These calculated values have been blurred a little, so none is exact

Calculations on Cl_Te–Al_Zn in TeZn (F4̄3m, #216) with approximate DFT-HSE06 (remark: Al_Zn–Cl_Te can rearrange into a lower defect) yield a binding energy (energy released on pairing) for EF = Ev + Eg/2 of -0.4 eV.
With approximate DFT-HSE06, we obtain for In on Ga's site next to S on As's site in zinc-blende GaAs (F-43m) a binding energy (energy released on pairing) for n-type limit, EF = Ec of 0.13 eV.
With approximate DFT-HSE06, we obtain for Si_Hf–S_O in monoclinic HfO₂ (P2₁/c, #14) (remark: S_O–Si_Hf(+4) has rearranged away from the named sites; a level of S_O–Si_Hf may be missing) a binding energy (energy released on pairing) for S_O⁺⁴ + Si_Hf⁰ ⇌ (S_O-Si_Hf)⁺⁴ of 3.31 eV.
With approximate DFT-HSE06, we obtain for N_Se–N_Se in 2H-Se₂W (P6₃/mmc, #194) (remark: N_Se–N_Se(-2) has its parts in two layers) a binding energy (energy released on pairing) for EF = Ev + Eg/2 of -0.18 eV.
With approximate DFT-HSE06, we obtain for Oᵢ–S_Si in diamond cubic Si a binding energy (energy released on pairing) for S_Si⁺² + Oᵢ⁰ ⇌ (S_Si-Oᵢ)⁺² of 0.5 eV.
Calculations on V_Ga–Be_Ga in zincblende GaSb (F4̄3m, #216) with approximate DFT-HSE06 (remark: Be_Ga–v_Ga(-1) may not be converged) yield a binding energy (energy released on pairing) for neutral defects of -0.27 eV.
With approximate DFT-HSE06, we obtain for Fᵢ–Li_Ga in α-GaN (remark: Li_Ga–F_i can rearrange into a lower defect; F_i can rearrange into a lower defect) a binding energy (energy released on pairing) for n-type limit, EF = Ec of -0.76 eV.
With approximate DFT-HSE06, we obtain for Ge_Al–Ga_Al in w-AlN a binding energy (energy released on pairing) for p-type limit, EF = Ev of 0.22 eV.